Values estimated by a neural network (not first-principles results)

We ran ML-HSE06 hybrid DFT on the C_O defect in In3GdO6 (P21/c, monoclinic) (remark: further charges may be stable) and found that its (0/+) donor level above the valence band is 2.8 eV.
When (HfO2)0.542(Y2O3)0.205(TiO2)0.253 glass is calculated with ML-r2SCAN+rVV10 (remark: a learned potential made the glass), the modulus of elasticity is 132 GPa.
We ran ML-r2SCAN meta-GGA on titanium in gold at 800 K and found that its free energy of solute segregation to grain boundaries is -0.1 eV.
We ran ML-r2SCAN with HSE06's shift on Zr0.34La0.31Mg0.24Hf0.11O0.995N0.407 glass (remark: a learned potential made the glass; this method failed a lab check) and found that its estimated optical band gap Eg from the Tauc plot is 3.5 eV.
We ran an ML model of a learned potential on (SiO2)0.87(SnO2)0.13 glass and found that its density is 2.5 g/cc.
When Th2Ta2InSb3Rh4 (P-4m2) (temperature: 300) is calculated with ML-r2SCAN+rVV10, the directionally averaged lattice thermal conductivity κl at 300 K for a monoisotopic composition (Peierls–Boltzmann equation, r2SCAN) is 7 W m⁻¹ K⁻¹.
We ran ML-r2SCAN meta-GGA on an Ag3Lu/a-HfSiO4 stack (remark: a learned potential made the glass; this method failed a lab check) and found that its WF_eff is 3.8 eV.
When AuY3B3 (C2/m, monoclinic) is calculated with ML-r2SCAN meta-GGA, the bulk modulus is 95 GPa.
When NiAl(110) on a Ti-terminated PbTiO3(100) substrate is calculated with ML-r2SCAN+rVV10 with HSE06 band edges, the electron Schottky barrier is 0.6 eV.
When (TiO2)0.693(Bi2O3)0.307 glass is calculated with ML-r2SCAN with HSE06's shift (remark: a learned potential made the glass; this method failed a lab check), the estimated optical band gap Eg from the Tauc plot is 3.6 eV.
We ran ML-r2SCAN+rVV10 on (Bi2O3)0.462(TeO2)0.462(Ta2O5)0.077 glass (remark: a learned potential made the glass) and found that its modulus of elasticity is 46 GPa.
We ran ML-HSE06 with spin–orbit coupling on the interface of MgxZn1−xO (x = 0.25) with AlxGa1−xN (x = 0.5) on a (0001) ZnO substrate (remark: this method failed a lab check) and found that its valence-band edge of Mg0.25Zn0.75O above that of Al0.5Ga0.5N is 0.1 eV.
We ran ML-HSE06 hybrid DFT on YbSr2As2Cl8 (P-1, triclinic) and found that its electronic dielectric constant is 3.5.
When the interface of β-AlxIn1−xGaO3 (x = 0.5) with β-(AlxGa1−x)2O3 (x = 0.125) on a (−201) β-Ga2O3 substrate is calculated with an ML model of a dielectric-dependent hybrid with spin–orbit coupling (remark: this method failed a lab check), the conduction-band edge of β-Al0.25Ga1.75O3 above that of β-Al0.5In0.5GaO3 is 0.1 eV.
When NbNOF6 (R3m, rhombohedral) is calculated with ML-r2SCAN+rVV10, the bulk modulus is 19 GPa.
When ClO3F (0001) (R3m, rhombohedral) (from the bulk band edges) is calculated with ML-r2SCAN+rVV10, the ionization potential (IP) is 9.0 eV.
We ran ML-r2SCAN+rVV10 on RbErS2(0001) deposited on ScNbO4(010) (remark: this method failed a lab check) and found that its work of separation W_sep is 0.2 J/m^2.
When Ir(100) deposited on BAs(110) is calculated with ML-r2SCAN+rVV10 (remark: this method failed a lab check), the work of separation W_sep is 3.7 J/m^2.
We ran ML-r2SCAN meta-GGA on As6Sb18Se66S10 glass (at.%) (remark: a learned potential made the glass) and found that its low-frequency dielectric constant is 16.
When amorphous Si70Al19Ta11 oxynitride with 10% N is calculated with ML-HSE06 hybrid DFT (remark: a learned potential made the glass), the estimated electronic band gap taking tail states into account is 4.3 eV.
When PdMn3F8 (R-3, rhombohedral) is calculated with ML-HSE06 hybrid DFT, the electronic dielectric constant is 2.8.
When the interface of Al0.9375Ga0.0625P0.0625Sb0.9375 with AlSb on a (110) InP substrate is calculated with ML-HSE06 with spin–orbit coupling (remark: this method failed a lab check), the valence-band edge of Al0.9375Ga0.0625P0.0625Sb0.9375 above that of AlSb is 0.0 eV.
When InGaCaO4 (Imma, orthorhombic) is calculated with ML-r2SCAN meta-GGA, the modulus of rigidity (G) is 45 GPa.
We ran ML-r2SCAN+rVV10 on ScFrS2 (R-3m, rhombohedral) and found that its electron effective mass m* is 0.6 m_0.